Within ML-r2SCAN with HSE06 band edges, a zinc substitutional on sulfur in Al₂CaS₆Si [P4/ncc, tetragonal] (under the most favorable growth conditions for the defect) (remark: further charges may be stable) is found to have a defect formation enthalpy with the Fermi energy at midgap of 2.75 eV.